La2Sn2O7 (space group Fd-3m) / ML-r2SCAN shifted to the HSE06 gap / direct optical absorption coefficient α at λ = 589 nm 0.0 per μm
monoclinic C$_{6}$H$_{10}$N$_{8}$O$_{8}$Mg$_{3}$ (space group P2$_{1}$/c) / ML-r2SCAN+rVV10 shifted to the HSE06 gap / direct optical absorption coefficient α at λ = 589 nm 0.0 per μm
triclinic Tl$_{4}$PaGdBa$_{2}$S$_{8}$ (space group P-1) / ML-r2SCAN+rVV10 shifted to the HSE06 gap / direct optical absorption coefficient α at λ = 589 nm 0.0 per μm
tetragonal NiCdMg$_{14}$O$_{16}$ (space group P4/mmm) / ML-r2SCAN+U shifted to the HSE06 gap / direct optical absorption coefficient α at λ = 589 nm 0.0 per μm
triclinic C$_{12}$H$_{34}$Cl$_{2}$S$_{4}$O$_{2}$P$_{2}$Si (space group P-1) / ML-r2SCAN+rVV10 shifted to the HSE06 gap / direct optical absorption coefficient α at λ = 589 nm 0.0 per μm
triclinic NH$_{6}$CoAs$_{2}$O$_{8}$ (space group P-1) / ML-r2SCAN+U shifted to the HSE06 gap / direct optical absorption coefficient α at λ = 589 nm 0.0 per μm
tetragonal NbTaMnO$_{6}$ (space group P4$_{2}$nm) / ML-r2SCAN+U shifted to the HSE06 gap / direct optical absorption coefficient α at λ = 589 nm 0.0 per μm
monoclinic AuRuN$_{2}$O$_{8}$ (space group C2) / ML-r2SCAN shifted to the HSE06 gap / direct optical absorption coefficient α at λ = 589 nm 1.5 per μm